Estimates for ideal, clean interfaces

| crystal | functional | remark | work of separation per unit area [J m-2] |
|---|---|---|---|
| film of rhombohedral PdCoO2(0001) on cubic LiBr(100) | ML-predicted r2SCAN+rVV10 | this method failed a lab check: work of separation | 1.27 |
| film of tetragonal Ta5Si3(110) on 3C-Ag(100) | ML-predicted r2SCAN+rVV10 | - | 2.71 |
| film of tetragonal Hf5Te4(110) on orthorhombic TiSi(110) | ML-predicted r2SCAN+rVV10 | - | 1.4 |
| film of β-Co(110) on cubic C(111) | ML-predicted r2SCAN+rVV10 | this method failed a lab check: work of separation | 4.21 |
| film of cubic Fe(111) on rhombohedral KErS2(0001) | ML-predicted r2SCAN+rVV10 | this method failed a lab check: work of separation | 0.25 |
| film of hexagonal Zr3Al3C5(0001) on cubic NiAl(110) | ML-predicted r2SCAN+rVV10 | - | 2.98 |
| film of orthorhombic CoB(210) on orthorhombic BaMgF4(010) | ML-predicted r2SCAN+rVV10 | this method failed a lab check: work of separation | 0.59 |
| film of tetragonal TbPO4(100) on orthorhombic Ca3GeO(121) | ML-predicted r2SCAN+rVV10 | - | 1.17 |
| film of cubic Si(100) on spinel ZnCr2O4(100) | ML-predicted r2SCAN+rVV10 | - | 2.93 |
| film of Chevrel-phase Mo3Te4(01-12) on tetragonal La2O2Te(101) | ML-predicted r2SCAN+rVV10 | this method failed a lab check: work of separation | 0.46 |
| film of cubic HfB12(111) on cubic BaF2(111) | ML-predicted r2SCAN+rVV10 | this method failed a lab check: work of separation | 0.73 |
| film of cubic YSe(100) on orthorhombic TiGe2(111) | ML-predicted r2SCAN+rVV10 | - | 1.39 |